Predictions of a model fitted to DFT (not calculations):

ML-DFT (r2SCAN) predicts that ScNb5Ge2 (Immm) has a real relative permittivity (n² − k²) at 633 nm of -0.5. ML-DFT (r2SCAN) predicts that YRh4Zn8 (I4/mmm) has a real relative permittivity (n² − k²) at 633 nm of -3.6. ML-DFT (r2SCAN) gives TiSnY (P63/mmc) a real relative permittivity (n² − k²) at 633 nm of 4.1. ML-DFT (r2SCAN) gives La12Tl3IrPt2Rh2 (P-3m1) a real relative permittivity (n² − k²) at 633 nm of -3.7. ML-DFT (r2SCAN) gives Co4AlGe (Pmc21) a real relative permittivity (n² − k²) at 633 nm of -4.4. ML-DFT (r2SCAN) predicts that V3Ti (Immm) has a real relative permittivity (n² − k²) at 633 nm of 0.1. ML-DFT (r2SCAN) gives Mn3In6FeSi3Ni14Sb13 (Fmm2) a real relative permittivity (n² − k²) at 633 nm of 1.2. ML-DFT (r2SCAN) gives Y2PdAs2 (R-3m) a real relative permittivity (n² − k²) at 633 nm of 7.9.